Surrogate-model predictions

When Pt on the Si site beside Mg substituting for C in 4H-SiC is calculated with surrogate HSE06 (remark: shallow levels aren't counted), the energy of the +2/+1 transition above the valence band top is 0.48 eV. We ran estimated HSE06 on the Ag-on-Hf substitution with N on the O sublattice as its nearest neighbour in monoclinic HfO2 [P21/c] and found that its binding energy (positive if they attract) (Fermi level at the conduction band's bottom) is -0.73 eV.